Surrogate-model predictions

estimated r2SCAN+rVV10 gives Pna21 BeSiN2(100) on P-3m1 SrMg2Sb2(10-11) a work per unit area to separate the interface into two free surfaces of 1.2 J/m².
estimated r2SCAN+rVV10 gives the W (110) (Im3̄m)/Nb₃Pt (110) (Pm3̄n) interface a work per unit area to separate the interface into two free surfaces of 5.1 J/m².
estimated r2SCAN+rVV10 gives the rock salt-type VN (110)/Li (110) interface (remark: this method has passed no lab check, and failed one on pairs that react) a reversible work per unit area to separate the interface into two free surfaces of 2.5 J/m².
estimated r2SCAN+rVV10 predicts that the Th (110) (Fm3̄m)/SrBiO₃ (010) (P2₁/c) interface (remark: this method failed a lab check: work of separation) has a work per unit area to separate the interface into two free surfaces of 4.6 J/m².
estimated r2SCAN+rVV10 gives the Sc₃InN (100) (Pm3̄m)/Co₂FeGa (100) (Fm3̄m) interface a work per unit area to separate the interface into two free surfaces of 3.6 J/m².
estimated r2SCAN+rVV10 predicts that the TaB₂ (101̄2) (P6/mmm)/RbHoSe₂ (101̄4) (R3̄m) interface (remark: this method failed a lab check: work of separation) has a work per unit area to separate the interface into two free surfaces of 1.3 J/m².
estimated r2SCAN+rVV10 predicts that P6/mmm FeSn(20-21) on R-3m Sr3P2O8(01-15) (remark: this method failed a lab check: work of separation) has a work per unit area to separate the interface into two free surfaces of 0.8 J/m².
estimated r2SCAN+rVV10 gives the VIr₃ (100) (Pm3̄m)/MgF₂ (110) (P4₂/mnm) interface (remark: this method failed a lab check: work of separation) a work per unit area to separate the interface into two free surfaces of 1.1 J/m².
estimated r2SCAN+rVV10 gives the BaMoO₃ (100) (Pm3̄m)/SrHg (110) (Pm3̄m) interface a work per unit area to separate the interface into two free surfaces of 2 J/m².
estimated r2SCAN+rVV10 gives the TmNiSb (110) (F4̄3m)/C (111) (Fd3̄m) interface a work per unit area to separate the interface into two free surfaces of 3.2 J/m².
estimated r2SCAN+rVV10 predicts that the Al₅C₃N (0001) (P6₃/mmc)/MgPSe₃ (0001) (R3̄) interface has a work per unit area to separate the interface into two free surfaces of 0.4 J/m².
estimated r2SCAN+rVV10 gives the Pd₇Se₂ (001) (P2₁/c)/PdGa (100) (P2₁3) interface a work per unit area to separate the interface into two free surfaces of 2.6 J/m².
estimated r2SCAN+rVV10 gives the Pd₂Ge (112̄1) (P6̄2m)/Nb (110) (Im3̄m) interface a work per unit area to separate the interface into two free surfaces of 3.6 J/m².
estimated r2SCAN+rVV10 predicts that the BaO-terminated cubic perovskite-type BaSnO₃ (001)/Mo (110) interface (remark: this method failed a lab check: a work of adhesion's change between two substrates) has a reversible work per unit area to separate the interface into two free surfaces of 1.1 J/m².
estimated r2SCAN+rVV10 predicts that the TaC (100) (Fm3̄m)/LaPb₃ (110) (Pm3̄m) interface has a work per unit area to separate the interface into two free surfaces of 1.3 J/m².
estimated r2SCAN+rVV10 gives the InGaSb₂ (100) (P4̄m2) [zincblende (110)]/KNdS₂ (101̄4) (R3̄m) interface a work per unit area to separate the interface into two free surfaces of 0.4 J/m².